Estimated by a model fitted to DFT

[surrogate hybrid DFT (HSE06)] diamond cubic Si in Fd-3m, zinc-iron pair (Zn(Si)–Feᵢ) (remark: shallow levels aren't counted): transition level above valence band (+1/0) = 0.15 eV
[estimated hybrid DFT (HSE06)] 4H-SiC in P6₃mc, phosphorus-palladium pair (PC–PdC): binding energy (positive if they attract) (P_C(+1) + Pd_C(-1) → P_C–Pd_C(0)) = 0.41 eV
[estimated hybrid DFT (HSE06)] monoclinic HfO₂, vacancy-vacancy pair (VHf–VHf): binding energy (positive if they attract) (v_Hf(-2) + v_Hf(-2) → v_Hf–v_Hf(-4)) = 1.39 eV
[surrogate DFT (r2SCAN)] cubic BAs in F-43m, lanthanum hopping between interstitial positions, zinc-blende, singly positive: migration barrier = 1.88 eV
[ML-hybrid DFT (HSE06)] wurtzite AlN in P6₃mc, germanium-sodium pair (GeAl–NaAl): binding energy (positive if they attract) (Ge_Al(+1) + Na_Al(-1) → Ge_Al–Na_Al(0)) = 0.76 eV
[surrogate hybrid DFT (HSE06)] rutile SnO₂, germanium-copper pair (Ge(Sn)–Cuᵢ): binding energy (positive if they attract) (Ge_Sn(+1) + Cu_i(+2) → Ge_Sn–Cu_i(+3)) = 0.18 eV
[estimated hybrid DFT (HSE06)] monoclinic ZnGaInO₄ in P2/m, fluorine-tungsten pair (FO–WIn), ordered alloy: binding energy (positive if they attract) (F_O(+1) + W_In(+3) → F_O–W_In(+4)) = -0.91 eV
[estimated hybrid DFT (HSE06)] quartz-type GeO₂, magnesium-nitrogen pair (MgGe–NO): binding energy (positive if they attract) (Mg_Ge(-2) + N_O(-1) → Mg_Ge–N_O(-3)) = -1.98 eV
[ML-estimated hybrid DFT (HSE06)] monoclinic Ga₂O₃, iron-fluorine pair (Fe(Ga)–Fᵢ): binding energy (positive if they attract) (Fe_Ga(0) + F_i(-1) → Fe_Ga–F_i(-1)) = 0.14 eV
[ML-hybrid DFT (HSE06)] rutile (TiO₂), sulfur-iron pair (S(O)–Feᵢ) (remark: shallow levels aren't counted): transition level above valence band (+4/+2) = 1.49 eV
[ML-estimated hybrid DFT (HSE06)] wurtzite GaN in P6₃mc, yttrium-hydrogen pair (Y(Ga)–Hᵢ): binding energy (positive if they attract) (Y_Ga(0) + H_i(-1) → Y_Ga–H_i(-1)) = 0.55 eV
[ML-hybrid DFT (HSE06)] alpha-Al2O3 in R-3c, Be on Al's site next to interstitial Co (remark: shallow levels aren't counted): transition level below conduction band (-1/-2) = 0.57 eV
[surrogate hybrid DFT (HSE06)] 2H-MoS₂ in P6₃/mmc, indium-nitrogen pair (In(Mo)–Nᵢ): binding energy (positive if they attract) (In_Mo(-2) + N_i(+1) → In_Mo–N_i(-1)) = 1.19 eV
[estimated hybrid DFT (HSE06)] monoclinic ZrO₂, germanium-tungsten pair (GeZr–WZr) (remark: shallow levels aren't counted): transition level above valence band (-2/-3) = 5.12 eV
[estimated hybrid DFT (HSE06)] cubic ZnTe in F-43m, titanium-vacancy pair (TiZn–VTe): binding energy (positive if they attract) (between neutral defects) = 0.5 eV
[ML-hybrid DFT (HSE06)] β-Si₃N₄, phosphorus-iron pair (P(Si)–Feᵢ) (remark: shallow levels aren't counted): transition level below conduction band (-2/-3) = 0.64 eV
[surrogate hybrid DFT (HSE06)] alpha-CaF₂, niobium-sodium pair (Nb(Ca)–Naᵢ): binding energy (positive if they attract) (Nb_Ca(-1) + Na_i(-1) → Nb_Ca–Na_i(-2)) = 1.37 eV
[ML-hybrid DFT (HSE06)] diamond-cubic Ge in Fd-3m, Zn on Ge's site next to Zr on Ge's site (remark: shallow levels aren't counted): transition level above valence band (-1/-2) = 0.31 eV
[estimated DFT (r2SCAN)] cubic SiGe in F-43m, aluminum hopping between interstitial positions, ordered zinc-blende, triply positive: migration barrier = 0.95 eV
[ML-DFT (r2SCAN)] cubic ZnSe in F-43m, manganese hopping between interstitial positions, zinc-blende, doubly positive: migration barrier = 0.61 eV
[ML-predicted hybrid DFT (HSE06)] tetragonal HfSiO₄ in I4₁/amd, magnesium-phosphorus pair (MgHf–PO) (remark: shallow levels aren't counted): transition level above valence band (+3/+1) = 2.1 eV
[ML-estimated hybrid DFT (HSE06)] orthorhombic Si₂N₂O in Cmc2₁, nitrogen-scandium pair (NO–ScSi): binding energy (positive if they attract) (Fermi level at the valence band's top) = 2.39 eV
[estimated hybrid DFT (HSE06)] bixbyite In₂O₃ in Ia-3, carbon-oxygen pair (C(O)–Oᵢ): binding energy (positive if they attract) (Fermi level at mid-gap) = 2.93 eV
[surrogate hybrid DFT (HSE06)] ZrSiO4 in I41/amd, In migration by the interstitial mechanism, zircon-type, charge +3: migration barrier = 0.41 eV
[ML-predicted hybrid DFT (HSE06)] C in Fd-3m, Te on C's site next to interstitial H: binding energy (positive if they attract) (between neutral defects) = 1.81 eV
[ML-predicted hybrid DFT (HSE06)] α-SnO in P4/nmm, indium-indium pair (InSn–InSn): binding energy (positive if they attract) (In_Sn(-1) + In_Sn(-1) → In_Sn–In_Sn(-2)) = -0.23 eV
[surrogate hybrid DFT (HSE06)] zinc-blende AlAs in F-43m, Be on Al's site next to Mo on Al's site (remark: shallow levels aren't counted): transition level below conduction band (0/-1) = 0.6 eV
[ML-hybrid DFT (HSE06)] cubic Y₂O₃, lithium-zinc pair (LiY–ZnY): binding energy (positive if they attract) (between neutral defects) = 1.27 eV
[ML-predicted hybrid DFT (HSE06)] α-quartz SiO₂, scandium-vacancy pair (ScSi–VSi): binding energy (positive if they attract) (Sc_Si(+1) + v_Si(0) → Sc_Si–v_Si(+1)) = 3.63 eV
[estimated hybrid DFT (HSE06)] cubic BN in F-43m, palladium hopping between interstitial positions, zinc-blende, singly positive: migration barrier = 1.07 eV
[ML-estimated DFT (r2SCAN)] hexagonal WSe₂ in P6₃/mmc, hafnium hopping between interstitial positions, bulk 2H, net charge 0: migration barrier = 1.8 eV
[ML-estimated hybrid DFT (HSE06)] cubic GaP, iron-vacancy pair (FeGa–VP) (remark: shallow levels aren't counted): transition level below conduction band (-1/-2) = 0.62 eV